Estimated by a model fitted to DFT

| formula | functional | remark | work of separation [J/m²] |
|---|---|---|---|
| cubic SmRh(100)/trigonal AlAsO4(01-12) interface | surrogate r2SCAN+rVV10 | this method failed a lab check: work of separation | 2.9 |